Properties predicted by machine learning:

YB12(100) deposited on InGaSb2(100) [zincblende (110)]
functional: ML-r2SCAN+rVV10 with HSE06 band edges
remark: this method failed a lab check
Ec − EF at the interface: 0.0 eV

Rh(100) deposited on InGaZnO4(11-20)
functional: ML-r2SCAN+rVV10 with HSE06 band edges
remark: this method failed a lab check
Ec − EF at the interface: 0.4 eV